The following values are all machine-learning estimates of the named functional's results, rather than calculations or measurements. Some random noise has been added.

Within the estimated r2SCAN+rVV10 approximation, the separation energy per unit area (after relaxation, impurity kept on the side that minimizes the energy) for a layer of Cd(0001) on a substrate of B-ended aluminium diboride-type AlB2(0001) with F impurities at 1.3e15 cm⁻² sandwiched between them (remark: this method has passed no lab check, and failed one on pairs that react) takes the value 0.6 J/m2.
Method: estimated r2SCAN; property: relaxed separation energy per unit area; structure: an interface holding S at 2/3 monolayer coverage between Cd(0001) and rhenium diboride-type ReB2(10-10) (remark: not checked against measurements); value: about 0.46 J/m².
[estimated r2SCAN+rVV10] The relaxed work of separation (cost per unit area of detaching the film, with the impurity on the more favourable face) for Ag(111) deposited over 11.3 C atoms per square nanometre on Fe2P-type Pd2Si(11-21) (remark: this method has passed no lab check, and failed one on pairs that react) is about 1.0 J/m2.
The estimated HSE06 pairing energy (isolated neutral defects minus neutral pair, positive if bound) for a defect pair in germanium with the Nb_i defect next to the Y-on-Ge substitution is 2.1 eV.
Next is O at an interstitial site held at the CV complex in germanium, where estimated HSE06 puts the trapping energy (energy released when the neutral cluster binds one more neutral interstitial) at 1.7 eV.
The estimated r2SCAN number for the segregation energy (negative when the best interface site is more stable than a site inside the semiconductor) of an interstitial Ag atom at the interface between Nb2Se (relaxed from COD 2106860) and Si(001) (remark: an idealized interface) is about -2.0 eV.
The neutral binding energy (referenced to the two isolated neutral defects, positive if pairing is favoured) for one Ag atom in an interstitial position next to a single P atom replacing O in HfO2 (P21/c), according to estimated HSE06, is about 3.9 eV.
Checked the estimated r2SCAN work of separation after relaxation for the La(111)/B-ended Ta2B(001) (CuAl2 structure) interface after the addition of 4.75 ML of S (remark: not checked against measurements) and got about 0.10 J/m².
In this work, the association energy (energy released on pairing, with all species neutral) for the 1NN complex of substitutional N on the O site with the Cr-on-Hf substitution in polar orthorhombic HfO2 at the estimated HSE06 level is about 2.0 eV.
With the estimated HSE06 functional, the neutral-state binding energy for the nearest-neighbour pair of As at a site normally held by O and substitutional Te on the O site in litharge-type SnO works out to -0.24 eV.
Entry for the nearest-neighbour configuration of substitutional Zr on the Ga site and the Pd interstitial in In0.5Ga0.5As, with In and Ga in alternate (001) planes (the real alloy is mostly random): estimated HSE06 neutral binding energy (referenced to the two isolated neutral defects, positive if pairing is favoured) = about 1.4 eV.
The best-site segregation energy obtained with estimated r2SCAN for interstitial Li at the buried interface of Hf5Ge3 (Mn5Si3 type)-covered Ge(111) (remark: an idealized interface) is -0.50 eV.
We consider the Hf/Si(001) interface with one Te atom in place of a host Si atom (remark: an idealized interface), for which the estimated r2SCAN interfacial segregation energy (energy at the preferred interface site, taking the semiconductor interior as zero) is -2.46 eV.
The estimated HSE06 prediction for the pair binding strength (energy by which the neutral pair lies below its separate neutral constituents) of a defect pair in zinc-blende CdTe with one Mn atom in place of a host Cd atom next to a vacancy left by a missing Cd atom is about 1.5 eV.
For a system consisting of the Ir(001)/scheelite-type LiYF4(112) interface after the addition of 1.3e15 atoms/cm² of F (remark: this method failed a lab check: a work of adhesion's change between two substrates), the estimated r2SCAN+rVV10 work of separation after relaxation is 0.6 J/m2.
